Formula; Theory; Remark; Hole barrier from the first layer into the second [eV]
InAlAs (In content 75%)–Al0.5Ga0.5As0.4375Sb0.5625 heterointerface, strained to GaAs (001); ML-HSE06 + spin-orbit coupling; this method failed a lab check; -0.4
Zn0.75Mg0.25S0.4375Te0.5625–Zn0.75Cd0.1875Mg0.0625S0.375Se0.625 heterointerface, strained to InP (001); ML-HSE06 + spin-orbit coupling; this method failed a lab check; 0.5
HgZnS (Hg content 56.25%)–AlAs heterointerface, strained to AlP (001); ML-HSE06 + spin-orbit coupling; this method failed a lab check; -0.6
InAlAs (In content 18.75%)–AlAs heterointerface, strained to InP (110); ML-HSE06 + spin-orbit coupling; this method failed a lab check; 0.1
Al0.875Ga0.125As0.875P0.125–AlGaP (Al content 50%) heterointerface, strained to GaAs (110); ML-HSE06 + spin-orbit coupling; this method failed a lab check; 0.1
InAsP (P content 25%)–Al0.4375Ga0.5625As0.5Sb0.5 heterointerface, strained to GaAs0.375Sb0.625 (001); ML-HSE06 + spin-orbit coupling; this method failed a lab check; -0.2
GaAlAs (Ga content 62.5%)–In0.125Ga0.875As0.5625P0.4375 heterointerface, strained to GaAs (001); ML-HSE06 + spin-orbit coupling; this method failed a lab check; -0.1
In0.25Ga0.75As0.5625P0.4375–Al0.375Ga0.625P0.6875Sb0.3125 heterointerface, strained to Al0.125Ga0.875P (001); ML-HSE06 + spin-orbit coupling; this method failed a lab check; -0.3